To the reader: each result here is what a machine-learned model estimates the named functional would give, not a calculation or measurement. Some random noise has been added.

Property: binding energy for neutral defects (energy released on pairing); system: Ni on Cu's site next to interstitial Mo in Cu2O (Pn-3m); ML-predicted HSE06 value: 1.40 eV.
Applied to the C-on-Mo substitution and substitutional In on the Te site in adjacent positions in the monolayer MoTe2 lattice, ML-predicted HSE06 gives the pairing energy (isolated neutral defects minus neutral pair, positive if bound) as 2.2 eV.
The predicted relaxed separation work (lower of the values for leaving the impurity on the film or on the substrate) for Ru(0001) deposited over 0.59 ML of C on BaO-terminated BaZrO3(001) (remark: not checked against measurements), using ML-predicted r2SCAN, is about 1.21 J m⁻².
Here the best-site segregation energy for the Sb-on-Si substitution at the interface of Mg on Si(111) (remark: an idealized interface) is given by ML-predicted r2SCAN as -0.8 eV.
Question: For B on Ge's site next to F on Si's site in zinc-blende SiGe (F-43m, an ordered alloy), what is the association energy for neutral defects (isolated defects minus complex) in ML-predicted HSE06? Answer: about 1.1 eV.
In the case of CuZn(110) on MoB2(01-12) with 13.0 atoms/nm² of C trapped beneath the film (remark: not checked against measurements), the relaxed work of adhesion from ML-predicted r2SCAN is 1.37 J m⁻².
ML-predicted HSE06 | the defect in diamond-cubic Ge (Fd-3m) made by adding one Au atom in an interstitial position to the vacancy-centred Se4V cluster | sequential binding energy (energy with which the preformed neutral cluster holds one further neutral interstitial) | 1.6 eV
ML-predicted r2SCAN puts the relaxed adhesion energy (work per area to split the interface, minimized over which surface keeps the impurity) for Os(0001) on β-gallia-structured Ga2O3(100) with 3.8e14 Cr atoms per square centimetre where the two meet (remark: not checked against measurements) at 1.1 J m⁻².
The table lists the ML-predicted r2SCAN segregation energy per atom (most stable interface position minus a position inside the semiconductor) for one Be atom in place of a host Si atom at the interface of Si(111) with an overlayer of TaN (remark: an idealized interface) as -3.0 eV.
Modelling a sulfur–silver defect pair (S_{Ge}–Ag_{i}) in α-Ge with ML-predicted HSE06, one finds that the binding energy for neutral defects (positive if bound) is 1.2 eV.
Going by ML-predicted r2SCAN, the energy of segregation (dopant at the optimal interface site minus dopant in the semiconductor) for the Te-on-Si substitution located at the Si(110)/TaB2 boundary (remark: an idealized interface) should be about -2.53 eV.
With exchange and correlation described by ML-predicted HSE06, the cumulative binding energy for a vacancy with one Mg and two Zn on neighbouring lattice sites in diamond cubic Si (Fd-3m) (remark: all defects neutral) is 5.6 eV.
Based on ML-predicted r2SCAN, the segregation energy (minimum dopant energy over interface sites minus its energy within the semiconductor) for Fe at an interstitial site at the Si(001) face beneath a layer of amorphous HfTiO4 (remark: an idealized interface; a learned potential made the glass) is estimated at about 0.13 eV.
ML-predicted r2SCAN segregation energy (best interface site versus semiconductor bulk, negative values favour pile-up) for a single H interstitial at the interface of amorphous Al2Ti2O7 on Si(001) (remark: an idealized interface; a learned potential made the glass): -0.6 eV.
For reference, the ML-predicted r2SCAN segregation energy (dopant energy at the best interface site minus that inside the semiconductor) for an extra Cu atom between lattice sites sitting between the amorphous Ga0.9Al0.1O1.5 film and the Si(001) surface (remark: an idealized interface; a learned potential made the glass) is 0.1 eV.
The segregation energy (energy change on moving the dopant from inside the semiconductor to its most stable interface site) that ML-predicted r2SCAN assigns to the N-on-Si substitution at the plane of contact between TiOs (relaxed from COD 1537945) and Si(111) (remark: an idealized interface) is -3.39 eV.
The ML-predicted HSE06 number for the binding energy (positive if they attract) (between neutral defects) of Sr on Si's site next to interstitial Co in diamond cubic Si (Fd-3m) is 2.5 eV.
